Within ML-DFT (r2SCAN), the (210) facet of orthorhombic SrAg3Al2 in Pnma, No. 62 is found to have a work function of 3.61 eV. the MnIr (112) [P4/mmm]/cesium hydride (100) [Fm-3m] contact was studied in ML-r²SCAN+rVV10 with HSE06 band edges (remark: this method failed a lab check), where its Φ_Bn equals 0.28 eV.